Output of a DFT surrogate for known or invented materials.

a-SiO2 covered by Sr3Ta was studied in ML-r²SCAN (remark: a learned potential made the glass), where its work of separation W_sep without relaxation equals 3.01 J/m2.
a-Si21Ba8.5Al3.7Zr3.7O63.2 was studied in ML-r²SCAN+rVV10 (remark: a learned potential made the glass), where its E_form equals -3.18 eV/atom.
Within ML-DD-RSH-CAM, an Ag monovacancy in Rh2Hg3Ag6Hf3SrSe16 (space group I-4, no. 82) (remark: further charges may be stable) is found to have an acceptor ionization energy (0/−) of 0.07 eV.
Within ML-r²SCAN+rVV10 with HSE06 band edges, Mo (110) bonded to LiTaO3 (10−10) is found to have a barrier height ΦBn of 0.98 eV.
the GaAs/InGaAs (In content 93.75%) heterojunction, pseudomorphic on GaAs(110) was studied in ML-HSE06+SOC (remark: this method failed a lab check), where its band offset VBM(GaAs) − VBM(In0.9375Ga0.0625As) equals -0.41 eV.
Within ML-r²SCAN+rVV10, the (201) surface of BiSbTe3 (space group Pnma) (from the bulk band edges) is found to have an ionization potential (IP) of 5.05 eV.
Hf2Be3O7 (space group P-421m, no. 113) was studied in ML-r²SCAN and HSE06, where its low-frequency dielectric constant equals 16.6.
Within ML-r²SCAN, a-Si25.2La9.8O65 (remark: a learned potential made the glass) is found to have an E_form of -3.14 eV/atom.
Within ML-G0W0 with spin-orbit coupling, Al2Ba3O6 (space group I4/mmm, no. 139) is found to have an estimated energy gap of 3.69 eV.
RuCd3ZnO6 (space group R-3c, no. 167) was studied in ML-r²SCAN, where its CBM effective mass equals 1.87 m₀.
Within ML-r²SCAN, the Zr6FeAl2/Si (111) contact is found to have an interfacial energy of -0.33 J/m2.
Within ML-r²SCAN, Be2Fe6B (space group P-62m, no. 189) is found to have a formation enthalpy of -0.08 eV/atom.